Learned estimates of DFT results for possibly hypothetical materials:

Calculations on bilayer CdIn2Se4 with ML-r²SCAN+rVV10 (remark: this method failed a lab check) yield a work of separation of 0.307 J/m².
With ML-HSE, we obtain for orthorhombic BiO₈SbV₂ (P2₁2₁2₁, no. 19) an electronic permittivity of 4.51.
With ML-r²SCAN+rVV10, we obtain for orthorhombic AgSrTe₃Y (Pnma, no. 62) a mean lattice thermal conductivity with one isotope of each element at 300 K by the Boltzmann equation in r2SCAN of 1.00 W/(m K).
Calculations on orthorhombic CaO₃Tm (100) (Pnma, no. 62) with ML-r²SCAN (remark: 4f levels left out) yield an ionization energy of 5.37 eV.
Calculations on the Td-WTe₂/Sb₂Te₃ monolayer junction with ML-r²SCAN+rVV10 with HSE06 band edges (remark: this method failed a lab check) yield an electron barrier of 0.29 eV.
With ML-r²SCAN, we obtain for orthorhombic HfW (221) (Cmmm, no. 65) a surface energy of 2.43 J/m².
Calculations on tetragonal Ag₈Rh (411) (I4/mmm, no. 139) with ML-r²SCAN yield a surface energy of 1.09 J/m².
Calculations on In and Ta on each other's sites in TaIn2Te2 (Pnma) (charge: 0) with ML-r²SCAN+rVV10 yield an energy to exchange two nearby atoms of 2.31 eV.
With ML-r²SCAN, we obtain for Ca8In2Ge (C2/m) a formation energy of -0.41 eV per atom.
With ML-HSE, we obtain for monoclinic B₃S₆Sc (P2/m, no. 10) an estimated band gap of 2.11 eV.
Calculations on Sn2SiO6 (P42/mnm) with ML-r²SCAN+rVV10 yield a formation energy of -2.19 eV per atom.
With ML-r²SCAN+rVV10 with HSE06 band edges, we obtain for K(110) on Sc2O3(110) (bixbyite structure) an electron barrier of 1.18 eV.
Calculations on monoclinic MnO₇P₂Sr (P2₁/c, no. 14) with ML-r²SCAN+U (remark: without LO-TO splitting) yield a highest zone-center phonon of 1202 cm⁻¹.
With ML-r²SCAN+rVV10 with HSE06 band edges, we obtain for Fm-3m Cu(100) on F-43m AlSb(110), fit 2 (remark: this method failed a lab check) an electron barrier of 0.91 eV.
With an ML model of a dielectric-dependent hybrid with spin–orbit coupling, we obtain for the AgNbO₃/CaTiO₃ heterojunction, (001) orientation, at the in-plane lattice constant of NaNbO₃ (remark: this method failed a lab check) a hole barrier from the first layer into the second of 0.96 eV.
Calculations on NbRh3 on AlGaN2(10-10) with ML-r²SCAN with HSE06 band edges (remark: this method failed a lab check) yield an electron barrier of 2.03 eV.
Calculations on CuPd(110)/MgF₂(100) with ML-r²SCAN+rVV10 with HSE06 band edges yield an electron barrier of 2.96 eV.
With ML-r²SCAN with HSE06 band edges, we obtain for Tm on Zn's site in MgZnO2 (Pmc21) (remark: further charges may be stable; 4f levels left out) a transition level above valence band (+1/0) of 3.76 eV.
With ML-r²SCAN, we obtain for Zr5Pb3 on GaAs(110) an interface energy of -0.43 J/m².
Calculations on a dilute Ru solute in Rh (Fm-3m) with ML-r²SCAN yield a heat of solution from its element of 0.11 eV.
With ML-r²SCAN+rVV10 with HSE06 band edges, we obtain for the Mg₃Sb₂(0001)/GaAs(111)A heterojunction, lattice match 3 a valence offset (film less substrate) of 0.14 eV.
With ML-r²SCAN, we obtain for monoclinic HN₃Ti₂ (131) (C2/c, no. 15) a surface energy of 1.00 J/m².
With ML-r²SCAN+U, we obtain for CuMnO2 (Pmna) a shear modulus of 40.8 GPa.
With ML-HSE, we obtain for trigonal F₃K₂O₃Tc (P3m1, no. 156) an estimated band gap of 4.48 eV.
With ML-r²SCAN, we obtain for tetragonal Al₃₁HRbSiV₃₂ (P4/n, no. 85) an estimated band gap of 0.00 eV.
With ML-r²SCAN with HSE06's shift, we obtain for melt-quenched amorphous GeAsSe (atomic ratio Ge:As:Se = 19:6:75) (remark: a learned potential made the glass; this method failed a lab check) an estimated Tauc gap of 1.74 eV.
With ML-HSE, we obtain for tetragonal MnO₅SiSn (I4̄, no. 82) an electronic permittivity of 3.25.
Calculations on chalcopyrite AlGaP₂ with ML-r²SCAN yield a mean linear thermal expansion at 300 K of 4.3 ppm/K.
With ML-r²SCAN with HSE06's shift, we obtain for amorphous In72W15Si7Se6 oxide (remark: a learned potential made the glass; this method failed a lab check) an estimated Tauc gap of 3.37 eV.
With ML-r²SCAN+rVV10 with HSE06 band edges, we obtain for the ZrSiO₄(110)/SiC(110) [F4̄3m] heterojunction a valence offset (film less substrate) of -3.11 eV.
Calculations on Ra4NbV3O14 (Cmcm) with ML-r²SCANh yield an electronic permittivity of 3.46.
With ML-r²SCAN, we obtain for trigonal Cd₂F₉Rb₃Sn (P3̄m1, no. 164) an electron effective mass of 0.63 electron masses.